Neural-network predictions for known or invented materials (not calculations):

Calculations on the (111) surface of cubic PdCaSb (space group F$\bar{4}$3m, cubic) with ML-r²SCAN yield a surface energy of 0.8 J/m². Calculations on the (101) surface of tetragonal BaMnF$_{4}$ (barium manganese fluoride) (space group I4$_{1}$/a, tetragonal) (from the bulk band edges) with ML-r2SCAN+U yield an ionization energy of 5.5 eV.